These calculated values have been blurred a little, so none is exact

approximate HSE06 gives the Li–Sc complex (Li<sub>Al</sub>–Sc<sub>Al</sub>) in wurtzite AlN a binding energy E<sub>b</sub> (neutral defects, positive = bound) of 0.2 eV. approximate HSE06 gives interstitial H next to interstitial N in monoclinic HfO2 [P21/c] (remark: the host may rearrange around H_i–N_i(-4); H_i–N_i(-4) may not be converged; H_i–N_i can rearrange into a lower defect; N_i(-3) can rearrange into a lower defect; the host may rearrange around N_i(-3); N_i can rearrange into a lower defect) a binding energy E<sub>b</sub> (n-type limit, E<sub>F</sub> = E<sub>c</sub>, positive = bound) of -0.25 eV. approximate HSE06 gives the Sb–Te complex (Sb<sub>Si</sub>–Te<sub>Si</sub>) in diamond cubic Si a binding energy E<sub>b</sub> (Sb<sub>Si</sub><sup>1+</sup> + Te<sub>Si</sub><sup>0</sup> + e⁻ ⇌ (Sb<sub>Si</sub>-Te<sub>Si</sub>)<sup>0</sup>, positive = bound) of 0.56 eV. approximate HSE06 gives the N–P complex (N<sub>C</sub>–P<sub>Si</sub>) in 3C-SiC a binding energy E<sub>b</sub> (N<sub>C</sub><sup>1+</sup> + P<sub>Si</sub><sup>1+</sup> + 2 e⁻ ⇌ (N<sub>C</sub>-P<sub>Si</sub>)<sup>0</sup>, positive = bound) of -0.54 eV. approximate HSE06 gives the Si–vacancy complex (Si<sub>B</sub>–V<sub>B</sub>) in c-BN a binding energy E<sub>b</sub> (Si<sub>B</sub><sup>1+</sup> + V<sub>B</sub><sup>0</sup> ⇌ (Si<sub>B</sub>-V<sub>B</sub>)<sup>1+</sup>, positive = bound) of 0.3 eV. approximate HSE06 gives the Fe–H complex (Fe<sub>Ga</sub>–H<sub>i</sub>) in α-GaN a binding energy E<sub>b</sub> (neutral defects, positive = bound) of 2.01 eV. approximate HSE06 predicts that the Y–Y complex (Y<sub>Hf</sub>–Y<sub>Zr</sub>) in ordered Hf<sub>0.5</sub>Zr<sub>0.5</sub>O<sub>2</sub> [No. 7] (an ordered alloy) has a binding energy E<sub>b</sub> (Y<sub>Hf</sub><sup>0</sup> + Y<sub>Zr</sub><sup>0</sup> ⇌ (Y<sub>Hf</sub>-Y<sub>Zr</sub>)<sup>0</sup>, positive = bound) of 0.45 eV. approximate HSE06 predicts that the S–Sn complex (S<sub>O</sub>–Sn<sub>Ga</sub>) in beta-Ga<sub>2</sub>O<sub>3</sub> [No. 12] (remark: S_O–Sn_Ga(+5) may not be converged; S_O(+4) may not be converged; the host may rearrange around S_O(+4)) has a binding energy E<sub>b</sub> (S<sub>O</sub><sup>4+</sup> + Sn<sub>Ga</sub><sup>1+</sup> ⇌ (S<sub>O</sub>-Sn<sub>Ga</sub>)<sup>5+</sup>, positive = bound) of -2.01 eV.